Estimates, from a fitted model

For each compound: ML-estimated atomic volume [Å^3]; ML-estimated enthalpy of formation [eV/atom]; ML-estimated Debye characteristic temperature [kelvin]
CuRh2S2 15.2 -0.39 309
LaEuTa2GeO10 12.9 -3.21 397
Na6Ta8As5O35 13.6 -2.44 385
V6Fe4Cu3S24 18.7 -0.69 344
NaO6F5 13.7 -0.54 212
K2NbSiAg9S10 22 -0.56 176
Cs3AgSiS4 32 -1.20 146
Rb2SiTe3 (Cmce) 40 -0.80 124
Ba2AgFeO4 16.9 -2.11 278
YP3H5NO10 (P-1) 11.1 -2.07 398
BO8RbSe2 14.8 -1.34 279
SbTi4O6(OH)3 11.0 -2.41 455
CaRhSb 22 -0.86 276
VAsH6C2NO5 9.8 -0.90 316
BaCu2 25 -0.06 175
LaIn2I 31 -0.90 171
MnAl3Cl3H9O2N2 14.1 -1.14 331
Eu2Pb3 31 -0.64 140
MnMo2S2O11 13.8 -1.74 334
La2Li5Ge 23 -0.29 255
H14SnP2C5F4O2 10.4 -0.70 252
NaHBrF5 14.1 -1.56 221
CoTiGe3 (I4mm) 15.2 -0.39 379
CsAs3 (I4/mcm) 36 -0.31 132
Ca4Rh 35 -0.25 214
TaNa7S6 23 -1.33 268
Ba2YGaCu2O7 (Ima2) 13.9 -2.41 393
Nd2(In2As)3 (P-62m) 25 -0.59 194
GdWHFeO7 11.7 -2.35 364
ErSb2Rh 22 -0.85 238
BaNb2V2O11 15.0 -2.80 378
RbScBP3O11 13.8 -2.82 494